Estimates, from a fitted model

Actually the ML-estimated bulk modulus of Li2SO3 is 30.1 GPa.

Actually the ML-estimated thermal conductivity of BiSb0.75As0.25Se3 is 0.130 W m⁻¹ K⁻¹.

Actually the ML-estimated smallest direct gap of Co4SiC4 is 0.95 eV.

Actually the ML-estimated band gap energy of SrTi0.94Zr0.06O3 is 3.7 eV.